Estimates for ideal, clean interfaces

Q: What does ML-predicted r2SCAN+rVV10 give for the MoSi-terminated Mo₃Si(001)–Cr(110) interface (remark: this method has passed no lab check, and failed one on pairs that react)?
A: The work of separation is 4.57 J/m².

Q: What does ML-predicted r2SCAN+rVV10 give for a fcc Au(111)/ZrSi2-type HfGe₂(010) junction?
A: The work of separation is 2.63 J/m².

Task: estimate the ML-predicted r2SCAN+rVV10 result for a cubic ScPt₃(111)/α-BiNbO₄(010) junction (remark: this method failed a lab check: work of separation).
Answer: work of separation 1.56 J/m²

Task: estimate the ML-predicted r2SCAN+rVV10 result for Pm-3m LiTl(110) on Pnma PtSi(101).
Answer: work of separation 2.03 J/m²

Q: What does ML-predicted r2SCAN+rVV10 give for a fcc Co(100)/tetragonal PdHg(110) junction?
A: The work of separation is 2.77 J/m².

Task: estimate the ML-predicted r2SCAN+rVV10 result for the MgF₂(101)–CoAl(110) interface (remark: this method failed a lab check: a work of adhesion's change between two substrates).
Answer: work of separation 0.6 J/m²

Q: What does ML-predicted r2SCAN+rVV10 give for a cubic LaRh₂(111)/fluorite-type NiSi₂(110) junction?
A: The work of separation is 2.85 J/m².

Q: What does ML-predicted r2SCAN+rVV10 give for I4/mmm In(101) on Pm-3m TmAu(111)?
A: The work of separation is 2.08 J/m².